Values estimated by a neural network (not simulated directly).

Calculations on BaMg₂P₂(0001) [P3̄m1] on GaPO₄(0001) [P3₁21] with ML-r2SCAN+rVV10 (remark: this method failed a lab check) yield an ideal work of separation (W_sep) of 2.25 J m⁻².
With ML-r2SCAN+rVV10, we obtain for NaBr(110) [Fm3̄m] on CaF₂(110) [Fm3̄m] (remark: this method failed a lab check) an ideal work of separation (W_sep) of 0.55 J m⁻².
With ML-r2SCAN+rVV10, we obtain for Nb₄O₅(100) [P4₂/nmc] on Zr₉S₂(001) [I4₁/amd] (remark: this method failed a lab check) an ideal work of separation (W_sep) of 4.02 J m⁻².
With ML-r2SCAN+rVV10, we obtain for TiGe₂(111) [Fddd] on Cu(100) [Fm3̄m], lattice match 4 (remark: this method failed a lab check) an ideal work of separation (W_sep) of 2.48 J m⁻².
Calculations on Rh(110) [Fm3̄m] on Tl₂BeF₄(001) [Pnma] with ML-r2SCAN+rVV10 (remark: this method failed a lab check) yield an ideal work of separation (W_sep) of 1.01 J m⁻².
With ML-r2SCAN+rVV10, we obtain for Zr₃Te(100) [I4̄] on CaSnO₃(010) [Pnma] (remark: this method failed a lab check) an ideal work of separation (W_sep) of 3.99 J m⁻².
With ML-r2SCAN+rVV10, we obtain for GaAsO₄(0001) [P3₁21] on Ga₂O₃(0001) [R3̄c], lattice match 2 (remark: this method failed a lab check) an ideal work of separation (W_sep) of 2.00 J m⁻².
With ML-r2SCAN+rVV10, we obtain for BeTe(110) [F4̄3m] on Ba₃In₂O₆(001) [I4/mmm] (remark: this method failed a lab check) an ideal work of separation (W_sep) of 0.58 J m⁻².
With ML-r2SCAN+rVV10, we obtain for Fm-3m Ar(111) on F-43m GaAs(110) (remark: this method failed a lab check) an ideal work of separation (W_sep) of 0.12 J m⁻².
Calculations on P3121 GeO2(10-10) on Pnma La2TiO5(100), fit 2 with ML-r2SCAN+rVV10 (remark: this method failed a lab check) yield an ideal work of separation (W_sep) of 2.31 J m⁻².
Calculations on P4/nmm BiOCl(001) on P63/mmc Zn(0001) with ML-r2SCAN+rVV10 (remark: this method failed a lab check) yield an ideal work of separation (W_sep) of 0.38 J m⁻².
Calculations on GeSe(100) [Pnma] on CaTi₂O₄(001) [Cmcm] with ML-r2SCAN+rVV10 (remark: this method failed a lab check) yield an ideal work of separation (W_sep) of 1.14 J m⁻².
Calculations on Fm-3m TaN(100) on Im-3m Nb(110) with ML-r2SCAN+rVV10 (remark: this method failed a lab check) yield an ideal work of separation (W_sep) of 3.59 J m⁻².
With ML-r2SCAN+rVV10, we obtain for Pd₂Si(0001) [P6̄2m] on SrZn₂P₂(0001) [P3̄m1] (remark: this method failed a lab check) an ideal work of separation (W_sep) of 1.70 J m⁻².
Calculations on Ti₃Al(0001) [P6₃/mmc] on LaZn(111) [Pm3̄m] with ML-r2SCAN+rVV10 (remark: this method failed a lab check) yield an ideal work of separation (W_sep) of 2.85 J m⁻².
With ML-r2SCAN+rVV10, we obtain for PbTe(100) [Fm3̄m] on ThNiSn(100) [F4̄3m] (remark: this method failed a lab check) an ideal work of separation (W_sep) of 1.46 J m⁻².
Calculations on YPt₃(100) [Pm3̄m] on ScPdSb(100) [F4̄3m] with ML-r2SCAN+rVV10 (remark: this method failed a lab check) yield an ideal work of separation (W_sep) of 2.95 J m⁻².
With ML-r2SCAN+rVV10, we obtain for P4/nmm TaMoN(001) on Pm-3m CoAl(111) (remark: this method failed a lab check) an ideal work of separation (W_sep) of 3.17 J m⁻².
Calculations on Immm Sr2PdO3(001) on Pbcn MgNb2O6(010) with ML-r2SCAN+rVV10 (remark: this method failed a lab check) yield an ideal work of separation (W_sep) of 1.34 J m⁻².
Calculations on R-3c Al2O3(0001) on Pm-3m SrTiO3(100) with ML-r2SCAN+rVV10 (remark: this method failed a lab check) yield an ideal work of separation (W_sep) of 2.07 J m⁻².
Calculations on Imma BaAg2(112) on Pm-3m LaSn3(110) with ML-r2SCAN+rVV10 (remark: this method failed a lab check) yield an ideal work of separation (W_sep) of 1.44 J m⁻².
With ML-r2SCAN+rVV10, we obtain for R-3m KLaS2(10-14) on I4/mcm Zr2Si(001) (remark: this method failed a lab check) an ideal work of separation (W_sep) of 1.56 J m⁻².
With ML-r2SCAN+rVV10, we obtain for Nb₃Sn(100) [Pm3̄n] on MnS(100) [Fm3̄m] (remark: this method failed a lab check) an ideal work of separation (W_sep) of 2.05 J m⁻².
Calculations on C(110) [Fd3̄m] on Cu₂CdSnTe₄(001) [I4̄2m] with ML-r2SCAN+rVV10 (remark: this method failed a lab check) yield an ideal work of separation (W_sep) of 1.09 J m⁻².
With ML-r2SCAN+rVV10, we obtain for RuSi(100) [P2₁3] on NbSi₂(0001) [P6₂22] (remark: this method failed a lab check) an ideal work of separation (W_sep) of 4.46 J m⁻².
Calculations on AgAlS₂(110) [I4̄2d] on PtTe(0001) [R3̄m] with ML-r2SCAN+rVV10 (remark: this method failed a lab check) yield an ideal work of separation (W_sep) of 0.34 J m⁻².
With ML-r2SCAN+rVV10, we obtain for Cmc21 WP2(111) on Pm-3m LaB6(111) (remark: this method failed a lab check) an ideal work of separation (W_sep) of 1.81 J m⁻².
Calculations on C2/c LuNbO4(010) on R-3m LaCuO2(01-12) with ML-r2SCAN+rVV10 (remark: this method failed a lab check) yield an ideal work of separation (W_sep) of 1.13 J m⁻².
With ML-r2SCAN+rVV10, we obtain for P6/mmm ZrB2(0001) on Fd-3m ZnRh2O4(110) (remark: this method failed a lab check) an ideal work of separation (W_sep) of 5.67 J m⁻².
With ML-r2SCAN+rVV10, we obtain for I-4 Ni3P(110) on Pnnm CaCl2(110) (remark: this method failed a lab check) an ideal work of separation (W_sep) of 0.46 J m⁻².
With ML-r2SCAN+rVV10, we obtain for FeNi₃(111) [Pm3̄m] on ZnS(110) [F4̄3m] (remark: this method failed a lab check) an ideal work of separation (W_sep) of 1.60 J m⁻².
Calculations on CdSe(101̄0) [P6₃mc] on ZnV₂O₆(101̄) [C2/m] with ML-r2SCAN+rVV10 (remark: this method failed a lab check) yield an ideal work of separation (W_sep) of 0.39 J m⁻².